Estimates from a network trained on simulations for real and hypothetical materials (not first-principles results):

| crystal | theory | remark | predicted Tauc-plot optical bandgap [eV] |
|---|---|---|---|
| non-crystalline Ge35P6Sb15Se44 | ML-r2SCAN with HSE06's shift | a learned potential made the glass; this method failed a lab check | 0.73 |
| amorphous In16Ge79Se5 | ML-r2SCAN with HSE06's shift | a learned potential made the glass; this method failed a lab check | 0.29 |
| amorphous Zr60Zn40 oxide | ML-r2SCAN with HSE06's shift | a learned potential made the glass; this method failed a lab check | 4.85 |
| amorphous Si68Mg11Al11B10 oxynitride with 46% N | ML-r2SCAN with HSE06's shift | a learned potential made the glass; this method failed a lab check | 5.17 |
| amorphous Si90B10 oxynitride with 8% N | ML-r2SCAN with HSE06's shift | a learned potential made the glass; this method failed a lab check | 6.81 |
| non-crystalline S17Sb9Se68Si6 | ML-r2SCAN with HSE06's shift | a learned potential made the glass; this method failed a lab check | 1.48 |
| non-crystalline Te0.6Si0.4O2 | ML-r2SCAN with HSE06's shift | a learned potential made the glass; this method failed a lab check | 3.72 |
| non-crystalline Si0.61B0.39OxNy (N/(N+O) = 0.55) | ML-r2SCAN with HSE06's shift | a learned potential made the glass; this method failed a lab check | 4.90 |